Rough figures, taken from calculations and perturbed at random

approximate HSE06 run on β-Ga2O3, nearest-neighbour pair of one Ge atom in place of a host Ga atom and an interstitial O atom finished: binding energy (Fermi level at the host's own trapped hole's level) = -0.52 eV
approximate HSE06 run on Si2N2O (Cmc21), Pt migration by the interstitial mechanism, orthorhombic, charge 0 finished: energy barrier for diffusion (excluding formation) (along [0 0 1]) = 1.2 eV
approximate HSE06 run on B4 ZnO, Si_Zn substitution paired with a H interstitial finished: fixed-charge binding energy for Si_Zn(+2) + H_i(+1) + 2 e⁻ → Si_Zn–H_i(+1) = -0.42 eV
approximate HSE06 run on zircon-type ZrSiO4, La substituting for Zr paired with a N_O substitution finished: transition level above valence band (+1/0) = 1.36 eV